Estimates for ideal, clean interfaces

Formula  Method  Interfacial work of separation [J/m2]
P4/mbm Nb3B2(110) on Im-3m W(110)  surrogate r2SCAN+rVV10  6.98
rhombohedral RbNdSe2(0001)/monoclinic YNbO4(010) stack  surrogate r2SCAN+rVV10  0.27